These calculated values have been blurred a little, so none is exact.

Approximate r²SCAN+rVV10 with HSE06 band edges puts the hole barrier for MgAl2C2(0001) [P-3m1] covered by TaN(11-20) [P-6m2] (remark: this method failed a lab check: a barrier's change between two metals on one substrate) at 1.07 eV.
For the GaAs(001)/AuIn2 interface (remark: this method failed its lab check), approximate r²SCAN with HSE06 band edges gives the hole barrier as about 0.16 eV.
For the HfN(100)/single-layer ZrS3 contact (remark: the sheet didn't stay whole; this method failed a lab check: a barrier's change between two contacts, against spectra), approximate r²SCAN+rVV10 with HSE06 band edges gives the hole barrier as about 1.85 eV.
Note that the approximate r²SCAN with HSE06 band edges hole barrier for Al3Re on amorphous HfSiO4 (remark: a learned potential made the glass; doubtful) is 4.75 eV.
The approximate r²SCAN+rVV10 with HSE06 band edges result for the hole barrier of Im-3m Na(110) on R3m InGaZnO4(11-20) (remark: this method failed a lab check: a barrier's change between two metals on one substrate) is 3.2 eV.
Checked the approximate r²SCAN+rVV10 with HSE06 band edges hole barrier for AgAlS2(110) [I-42d] covered by Ti5Al2C3(0001) [R-3m] (remark: this method failed a lab check: a barrier's change between two metals on one substrate) and got 2.58 eV.
The approximate r²SCAN with HSE06 band edges data give the hole barrier for the Ga2AsSb(110)/Nb interface (remark: this method failed a lab check: a barrier's change between two contacts on one III–V crystal; this method failed a lab check: a barrier's change between two nitrides or other such compounds on Si or Ge) as about 0.93 eV.
Modelling the In2AsP(001)/Sm interface (remark: this method failed a lab check: a barrier's change between two contacts on one III–V crystal; this method failed a lab check: a barrier's change between two nitrides or other such compounds on Si or Ge; 4f levels left out) with approximate r²SCAN with HSE06 band edges, one finds that the hole barrier is 0.78 eV.
Property: hole barrier; system: the SiGe(001)/ZrPt3 interface (remark: this method failed its lab check); approximate r²SCAN with HSE06 band edges value: 0.7 eV.
Approximate r²SCAN+rVV10 with HSE06 band edges | Cmc21 MoP2(111) on Fm-3m Mg2Si(111) (remark: this method failed a lab check: a barrier's change between two metals on one substrate) | hole barrier | 0.4 eV
We report the approximate r²SCAN with HSE06 band edges hole barrier for the Ge(111)/Y2C interface (remark: this method failed its lab check) as 0.3 eV.
The approximate r²SCAN with hybrid band edges data give the hole barrier for the single-layer WS2/a-Nb2O5 interface (remark: a learned potential made the glass; this method failed its lab check) as about 3.42 eV.
Approximate r²SCAN with HSE06 band edges predicts the hole barrier for ScNiGa2 on InP(001) (remark: this method failed its lab check) to be 0.7 eV.
Note on HfS2(0001) [P-3m1] covered by Fe3Al2Si4(001) [Cmcm] (remark: this method failed a lab check: a barrier's change between two metals on one substrate): hole barrier with approximate r²SCAN+rVV10 with HSE06 band edges is 1.3 eV.
The approximate r²SCAN with HSE06 band edges functional places the hole barrier for MoN on ZnO(10-10) (remark: this method failed its lab check) at 1.9 eV.
Turning to the interface between crystalline Au3V and a-ZrO2 (remark: a learned potential made the glass; doubtful), the approximate r²SCAN with HSE06 band edges hole barrier amounts to 3.38 eV.
The approximate r²SCAN+rVV10 with HSE06 band edges data give the hole barrier for LaRhO3(001) [Pnma] covered by Ti3AlN(110) [Pm-3m] (remark: this method failed a lab check: a barrier's change between two metals on one substrate) as about 1.00 eV.
According to approximate r²SCAN+rVV10 with HSE06 band edges, the hole barrier for SbI3(0001) [R-3] covered by CoSn2(100) [I4/mcm] (remark: this method failed a lab check: a barrier's change between two metals on one substrate) equals 1.98 eV.
